# A fitted model's guesses for possibly hypothetical materials (not calculations)

## orthorhombic ScZnHf2 [Pnma, No. 62]
ML-DFT (r2SCAN) results
width of the hyperbolic region: 0.000 eV

## cubic Sr2ZnVO6 [Fm-3m, No. 225]
ML-DFT (r2SCAN) results
spin polarisation of the current: -96 %